ML-HSE06+SOC gives the Si₀.₁₂₅Ge₀.₈₁₂₅Sn₀.₀₆₂₅/Ga₀.₁₂₅Al₀.₈₇₅As heterojunction, (001) orientation, at the in-plane lattice constant of GaP (remark: this method failed a lab check) a valence band offset E_v(Si₀.₁₂₅Ge₀.₈₁₂₅Sn₀.₀₆₂₅) − E_v(Al₀.₈₇₅Ga₀.₁₂₅As) of 1.23 eV. ML-HSE06+SOC predicts that the aluminum antimonide/Mg₀.₃₇₅Hg₀.₆₂₅Se heterojunction, (110) orientation, at the in-plane lattice constant of Hg₀.₄₃₇₅Mg₀.₅₆₂₅Se (remark: this method failed a lab check) has a valence band offset E_v(AlSb) − E_v(Hg₀.₆₂₅Mg₀.₃₇₅Se) of 1.01 eV.